According to ML-r²SCAN, glassy Te$_{27}$S$_{73}$ (remark: a learned potential made the glass) has a static dielectric constant of 11.6.